Sb2SiO5 [C2/c] by ML-DFT-r2SCAN → heat of formation -1.96 eV/atom
La2Al3Re9W3O48 [C2/m] by ML-DFT-r2SCAN → heat of formation -2.24 eV/atom